Estimates, from a fitted model

Similarly, the ML-estimated C11 of Ti0.16V0.84 is 220 GPa.
Pr2Ti2O7 (praseodymium titanate) exhibits an ML-estimated elastic constant c11 of 366 gigapascals.